Values estimated by a neural network for materials that may not exist (not first-principles results)

ML-r2SCAN+U shifted to the HSE06 gap run on GeTaF₅ (Immm) finished: n at 589 nm = 1.72
ML-r2SCAN+rVV10 shifted to the HSE06 gap run on C18H20N2O6Te2 (C2) finished: n at 589 nm = 1.96